Estimates for ideal, clean interfaces

ML-predicted r²SCAN+rVV10 run on film of hexagonal Hf(0001) on cubic TiIr3(111) finished: interface separation energy = 5.64 J m⁻²
ML-predicted r²SCAN+rVV10 run on Cd(0001) in contact with Ga-terminated 211 MAX-structured Ti2GaC(0001) (remark: this method has passed no lab check, and failed one on pairs that react) finished: work of interfacial separation per unit area = 1.46 J m⁻²
ML-predicted r²SCAN+rVV10 run on Pnma Ir2Si(001) on P63mc GaN(10-10) (remark: this method failed a lab check: work of separation) finished: interface separation energy = 2.51 J m⁻²
ML-predicted r²SCAN+rVV10 run on P63/mmc WB2(0001) on F-43m BN(100) (remark: this method failed a lab check: work of separation) finished: interface separation energy = 4.59 J m⁻²
ML-predicted r²SCAN+rVV10 run on film of orthorhombic InGaN2(010) [wurtzite (10-10)] on columbite MgNb2O6(100) finished: interface separation energy = 1.74 J m⁻²
ML-predicted r²SCAN+rVV10 run on Bi(0001) in contact with rock salt-structured KCl(001) (remark: this method failed a lab check: a work of adhesion's change between two substrates) finished: work of interfacial separation per unit area = 0.19 J m⁻²
ML-predicted r²SCAN+rVV10 run on film of tetragonal Ni2B(101) on fcc Ac(100) finished: interface separation energy = 3.42 J m⁻²
ML-predicted r²SCAN+rVV10 run on film of monoclinic MgWO4(010) on CsCl-type TlCl(100) finished: interface separation energy = 0.18 J m⁻²
ML-predicted r²SCAN+rVV10 run on film of rhombohedral ZnGeO3(0001) on tetragonal Sr4P2O(101) finished: interface separation energy = 1.99 J m⁻²
ML-predicted r²SCAN+rVV10 run on P63/mmc Be(0001) on P6422 TaSi2(0001) finished: interface separation energy = 3.11 J m⁻²
ML-predicted r²SCAN+rVV10 run on film of γ′-Cu3Al(001) on tetragonal Co2B(110) finished: interface separation energy = 3.84 J m⁻²
ML-predicted r²SCAN+rVV10 run on film of orthorhombic FeAl3Si2(001) on anti-Ruddlesden-Popper Ca4P2O(101) (remark: this method failed a lab check: work of separation) finished: interface separation energy = 1.54 J m⁻²